- Pb(111) bonded to Sn-ended SrSnO3(010): ML-r²SCAN+rVV10 with HSE06 band edges electron Schottky barrier 0.73 eV
- TiN(001) on LaOCl(001) (matlockite structure): ML-r²SCAN+rVV10 with HSE06 band edges electron Schottky barrier 0.58 eV
- Fe(110) bonded to corundum-type In2O3(0001): ML-r²SCAN+rVV10 with HSE06 band edges electron Schottky barrier -0.62 eV
- Zn(0001) bonded to CaO(110): ML-r²SCAN+rVV10 with HSE06 band edges electron Schottky barrier 1.87 eV
- Fe(110) bonded to tetragonal zirconia-type HfO2(001): ML-r²SCAN+rVV10 with HSE06 band edges electron Schottky barrier 1.85 eV
- Y(0001) bonded to ZnO(11−20): ML-r²SCAN+rVV10 with HSE06 band edges electron Schottky barrier -0.24 eV
- Au(111) bonded to MgSiN2(010): ML-r²SCAN+rVV10 with HSE06 band edges electron Schottky barrier 3.34 eV
- TiN(001) bonded to tetragonal zirconia-type HfO2(001): ML-r²SCAN+rVV10 with HSE06 band edges electron Schottky barrier 1.25 eV
- Ni(111) bonded to Al2SiO5(101): ML-r²SCAN+rVV10 with HSE06 band edges electron Schottky barrier 2.99 eV
- Os(0001) bonded to Ta3N5(110): ML-r²SCAN+rVV10 with HSE06 band edges electron Schottky barrier 0.62 eV
- Ni(001) bonded to diamond-type C(110): ML-r²SCAN+rVV10 with HSE06 band edges electron Schottky barrier 4.09 eV
- Cu(111) bonded to polar orthorhombic hafnia-type ZrO2(110): ML-r²SCAN+rVV10 with HSE06 band edges electron Schottky barrier 2.25 eV
- Co(0001) bonded to MgO(110): ML-r²SCAN+rVV10 with HSE06 band edges electron Schottky barrier 3.01 eV
- V(110) bonded to YAlO3(100): ML-r²SCAN+rVV10 with HSE06 band edges electron Schottky barrier 2.53 eV
- Nb(110) bonded to CeO2(111): ML-r²SCAN+rVV10 with HSE06 band edges electron Schottky barrier 0.67 eV
- Sb(0001) bonded to baddeleyite-type ZrO2(111): ML-r²SCAN+rVV10 with HSE06 band edges electron Schottky barrier 1.63 eV